# Approximate values from a learned model (not calculations)

Calculations on Ba2FeScO5 (P21/m) with ML-r2SCAN+U yield a F_vib(600 K) of -89 meV per atom. With ML-r2SCAN+rVV10, we obtain for Ca₄Sn₉Te₁₃ (I4/m, No. 87) a F_vib(600 K) of -252 meV per atom. With ML-r2SCAN+rVV10, we obtain for AlGaMo₄O₂₀ (Cmm2, No. 35) a F_vib(600 K) of -40 meV per atom. Calculations on Pb4SnTi3O12 (I4mm) with ML-DFT (r2SCAN) yield a F_vib(600 K) of -88 meV per atom. Calculations on KCeSe₂ (R-3m, No. 166) with ML-r2SCAN+rVV10 yield a F_vib(600 K) of -205 meV per atom. Calculations on Zn₂GeO₄ (Imma, No. 74) with ML-DFT (r2SCAN) yield a F_vib(600 K) of -41 meV per atom. Calculations on RaGd₂PdO₅ (P4/mbm, No. 127) with ML-DFT (r2SCAN) yield a F_vib(600 K) of -102 meV per atom. With ML-r2SCAN+rVV10, we obtain for ReF₄ (P2₁/c, No. 14) a F_vib(600 K) of -77 meV per atom. With ML-DFT (r2SCAN), we obtain for YGaO₃ (C2/c, No. 15) a F_vib(600 K) of -50 meV per atom. With ML-r2SCAN+rVV10, we obtain for Cs2NaAuCl6 (I4/mmm) a F_vib(600 K) of -216 meV per atom. With ML-DFT (r2SCAN), we obtain for Cu₂GeS₃ (Cmc2₁, No. 36) a F_vib(600 K) of -133 meV per atom. Calculations on BaPdH4 (Immm) with ML-DFT (r2SCAN) yield a F_vib(600 K) of 30 meV per atom. With ML-DFT (r2SCAN), we obtain for Zr₂Co₂₁B₆ (Fm-3m, No. 225) a F_vib(600 K) of -82 meV per atom. With ML-DFT (r2SCAN), we obtain for Sr₄Bi₃Au₄ (Immm, No. 71) a F_vib(600 K) of -275 meV per atom. Calculations on Sb₂SeS₂ (P2₁/c, No. 14) with ML-r2SCAN+rVV10 yield a F_vib(600 K) of -185 meV per atom. Calculations on Sr2GeTe2S2 (P21/m) with ML-r2SCAN+rVV10 yield a F_vib(600 K) of -197 meV per atom. With ML-DFT (r2SCAN), we obtain for Pd₆RuO₁₂ (P-1, No. 2) a F_vib(600 K) of -36 meV per atom. With ML-DFT (r2SCAN), we obtain for La2Na2O2SeS (P4mm) a F_vib(600 K) of -137 meV per atom. Calculations on Sr₃B₂(WO₃)₆ (R-3c, No. 167) with ML-r2SCAN+U yield a F_vib(600 K) of -34 meV per atom. With ML-DFT (r2SCAN), we obtain for Cu₂ZnGeSeS₃ (Cm, No. 8) a F_vib(600 K) of -141 meV per atom. Calculations on Ba₂FeLaO₅ (R-3m, No. 166) with ML-r2SCAN+U yield a F_vib(600 K) of -117 meV per atom. With ML-DFT (r2SCAN), we obtain for Ca₂Cu₂P₂Te₂O₁₃ (C2/c, No. 15) a F_vib(600 K) of -38 meV per atom. With ML-DFT (r2SCAN), we obtain for Sr₂YbH₂Cl₂F₂ (Cmce, No. 64) a F_vib(600 K) of -96 meV per atom. With ML-r2SCAN+U, we obtain for Sr₂MoCO₆ (P2₁/c, No. 14) a F_vib(600 K) of -46 meV per atom.